Learned estimates of DFT results for materials that may not exist:

Calculations on a neutral O vacancy in Rb2AlBO4 (F-43m) (O-rich) with ML-r2SCAN yield a formation energy of 6.52 eV.

Calculations on the neutral V(S) defect in K2Bi4S7 (No. 15) (S-rich) with ML-r2SCAN+rVV10 yield a formation energy of 1.88 eV.

With ML-r2SCAN, we obtain for the neutral V(N) defect in Ta45Ti3C7N21 (No. 149) (N-rich) a formation energy of 1.89 eV.

With ML-r2SCAN, we obtain for the neutral V(Ba) defect in BaMn2O4 (No. 88) (Ba-rich) a formation energy of 7.47 eV.